{"compound": "triclinic nickel(II) hexafluoroantimonate", "space_group": "No. 2", "method": "ML-r2SCAN+U+rVV10 and HSE06", "vibrational frequency with the highest IR intensity [cm⁻¹]": 571}